Neural-network predictions for known or invented materials (not first-principles results)

## amorphous SiO2–GeO2 (74 mol% SiO2, 26 mol% GeO2)
ML-r²SCAN results
remark: a learned potential made the glass
static dielectric constant: 4.20

## MgZrTa (space group Cmme), (221) face
ML-r²SCAN results
surface energy: 1.56 J/m2